ML-r2SCAN meta-GGA predicts that NbTb2KO6 in No. 12 has an average energy of the polar longitudinal-optic modes of 66 meV.
ML-r2SCAN+rVV10 and r2SCAN gives YSbSe3 in I4/m an average energy of the polar longitudinal-optic modes of 22 meV.
ML-r2SCAN meta-GGA gives Pr2MoO12Se3 in No. 2 an average energy of the polar longitudinal-optic modes of 52 meV.
ML-r2SCAN+rVV10 and r2SCAN predicts that MnO2H2Cl in No. 11 has an average energy of the polar longitudinal-optic modes of 50 meV.
ML-r2SCAN meta-GGA gives Cs2Al2O3F2 in C2/m an average energy of the polar longitudinal-optic modes of 29 meV.
ML-r2SCAN+rVV10 and r2SCAN gives Ag2BaSiSe4 in No. 23 an average energy of the polar longitudinal-optic modes of 18 meV.
ML-r2SCAN meta-GGA predicts that CaSc2S4 in Pnma has an average energy of the polar longitudinal-optic modes of 44 meV.
ML-r2SCAN meta-GGA predicts that Bi3Ni2GaZr2LaLi3 in No. 122 has an average energy of the polar longitudinal-optic modes of 23 meV.
ML-r2SCAN meta-GGA gives KSbO2 in C2/m an average energy of the polar longitudinal-optic modes of 46 meV.
ML-r2SCAN meta-GGA predicts that AgCe3GeS7 in No. 64 has an average energy of the polar longitudinal-optic modes of 30 meV.
ML-r2SCAN+rVV10 and r2SCAN gives Si3As2P in C2/m an average energy of the polar longitudinal-optic modes of 42 meV.
ML-r2SCAN+rVV10 and r2SCAN gives Na2Cu3SbPdS5 in No. 4 an average energy of the polar longitudinal-optic modes of 23 meV.
ML-r2SCAN meta-GGA gives Al2CuAgTe4 in No. 121 an average energy of the polar longitudinal-optic modes of 33 meV.
ML-r2SCAN meta-GGA predicts that CsTaO3 in R3c has an average energy of the polar longitudinal-optic modes of 69 meV.
ML-r2SCAN meta-GGA predicts that CrRb2O4 in No. 62 has an average energy of the polar longitudinal-optic modes of 26 meV.
ML-r2SCAN meta-GGA gives LaBiOS2 in P4/nmm an average energy of the polar longitudinal-optic modes of 33 meV.
ML-r2SCAN meta-GGA gives NbAl3O6 in No. 11 an average energy of the polar longitudinal-optic modes of 83 meV.
ML-r2SCAN meta-GGA predicts that Ta2Mg3O8 in No. 88 has an average energy of the polar longitudinal-optic modes of 73 meV.
ML-r2SCAN meta-GGA predicts that LaPdSbO6 in P312 has an average energy of the polar longitudinal-optic modes of 48 meV.
ML-r2SCAN meta-GGA predicts that Mg3ZnIn8O16 in Fd-3m has an average energy of the polar longitudinal-optic modes of 69 meV.
ML-r2SCAN meta-GGA gives Au2MgSr4O8 in No. 139 an average energy of the polar longitudinal-optic modes of 44 meV.
ML-r2SCAN meta-GGA gives K3Cd2F7 in I4/mmm an average energy of the polar longitudinal-optic modes of 31 meV.
ML-r2SCAN+rVV10 and r2SCAN predicts that Al2Te3 in No. 44 has an average energy of the polar longitudinal-optic modes of 31 meV.
ML-r2SCAN+rVV10 and r2SCAN predicts that Tl6Hg3W2Se3S13 in C2/c has an average energy of the polar longitudinal-optic modes of 13 meV.